Values estimated by a neural network for possibly hypothetical materials (not first-principles results).

We ran ML-r2SCAN meta-GGA on BaZr7Os8 [I4/mmm, #139] and found that its bulk modulus is 153 GPa.

When La2Pd3Ir [R-3m, #166] is calculated with ML-r2SCAN meta-GGA, the bulk modulus is 131 GPa.

When V6MoMn [P4/mmm, #123] is calculated with ML-r2SCAN meta-GGA, the bulk modulus is 149 GPa.

When Y2PtN2 [I4/mmm, #139] is calculated with ML-r2SCAN meta-GGA, the bulk modulus is 162 GPa.

When ZrO2(NO2) [Pmn21, #31] is calculated with ML-r2SCAN+rVV10, the bulk modulus is 67 GPa.

We ran ML-r2SCAN meta-GGA on Sr5Pd2Au5 [C2/m, #12] and found that its bulk modulus is 49 GPa.

When calcium nitride (Ca3N2) [P-3m1, #164] is calculated with ML-r2SCAN meta-GGA, the bulk modulus is 64 GPa.

We ran ML-r2SCAN+U on Li15Ti10FeO26 [P1, #1] and found that its bulk modulus is 121 GPa.

We ran ML-r2SCAN meta-GGA on InCr2Sc [P4/mmm, #123] and found that its bulk modulus is 79 GPa.

When Eu2PdO2 [I4/mmm] is calculated with ML-r2SCAN meta-GGA, the bulk modulus is 85 GPa.

When InGaSiTe4 [I222] is calculated with ML-DFT (PBEsol), the bulk modulus is 18 GPa.

When Ni5I6Br4O30 [Pbam, #55] is calculated with ML-r2SCAN meta-GGA, the bulk modulus is 43 GPa.

When Zn3GaO3N [P3m1] is calculated with ML-r2SCAN meta-GGA, the bulk modulus is 163 GPa.

When Rb2Pt [Fm-3m, #225] is calculated with ML-r2SCAN meta-GGA, the bulk modulus is 16 GPa.

When Y36W5SeO72 [P-1, #2] is calculated with ML-r2SCAN meta-GGA, the bulk modulus is 155 GPa.

We ran ML-r2SCAN meta-GGA on Ba2MgZn3F12 [R-3m, #166] and found that its bulk modulus is 72 GPa.

When NiCo(TeO3)2 [C2, #5] is calculated with ML-r2SCAN+U, the bulk modulus is 50 GPa.

When Sc3SiP4 [Cmmm, #65] is calculated with ML-r2SCAN meta-GGA, the bulk modulus is 103 GPa.

When Pd5In7 [C2/m] is calculated with ML-r2SCAN+rVV10, the bulk modulus is 111 GPa.

When Lu2ZrO5 [Pnma, #62] is calculated with ML-r2SCAN+rVV10, the bulk modulus is 189 GPa.

We ran ML-r2SCAN meta-GGA on Pd5SnTe [P4/mmm, #123] and found that its bulk modulus is 139 GPa.

When KY2NiC5 [Pmn21] is calculated with ML-r2SCAN meta-GGA, the bulk modulus is 70 GPa.

When Nb6CuTe [Cmcm, #63] is calculated with ML-r2SCAN meta-GGA, the bulk modulus is 130 GPa.

When CsCuHfS3 [Cmcm] is calculated with ML-r2SCAN+rVV10, the bulk modulus is 48 GPa.